Estimates, from a fitted model

Columns: ML-estimated static permittivity; ML-estimated atomic volume Ω [Å³]
Ba1.99Ni0.01TbNbCe0.018O6.04 is 39.0, 15.1
Ba2Yb0.1Ho0.9NbCe0.018O6.04 is 40.7, 15.0
ZnCe6GeSe3N8 is 22.3, 17.0
YLiGeO4 is 9.6, 12.4
KTaEu2O6 is 22.7, 14.2
Zn3La2O6 is 22.1, 13.5
Ba3Sr2O5 is 31.2, 19.4
Cu2Y12Cs2O21 is 15.4, 14.6
Ca5Ta2Nb2O15 is 34.0, 12.6
HgCN is 7.3, 21
Sr2MgTeO6 is 13.9, 12.4
Ca2Yb0.95Gd0.05NbCe0.018O6.04 is 27.4, 12.9
KCO is 5.7, 17.1
Ca6Co2LaNd3O15 is 19.8, 13.5
monoclinic Cr2FeKSe8 (C2/m, #12) is 12.3, 24
Zn1.8O0.2Se0.8 is 15.7, 19.6
PrLa3Sr4O10 is 25.8, 17.0
GaNdCa2B2O8 is 12.0, 12.1
AgLi6BaP3 is 14.6, 18.1
B3LaNi4O10 is 9.9, 9.9
CdCa2Ge2O7 is 12.5, 13.9
Pb0.4Mg0.6TiO3 is 93, 11.6
orthorhombic KCSO (Pbcm, #57) is 6.4, 19.5
HfSb2O7 is 16.4, 12.0